ML-r²SCAN predicts that PdFeAg2 (P63/mmc, #194) has a stiffness matrix element C11 of 195 GPa.